Ba₁₀H₁₁N₃O₃ (Cc)
functional: ML-r2SCAN+rVV10
estimated band gap: 2.19 eV

La10Si2Ge3Te5 (P-3m1)
functional: ML-r2SCAN
estimated band gap: 0.00 eV

In₃PtZr₃ (Cmcm)
functional: ML-r2SCAN
estimated band gap: 0.00 eV

Sc5Si6SnBi6 (R3m)
functional: ML-r2SCAN+rVV10
estimated band gap: 0.00 eV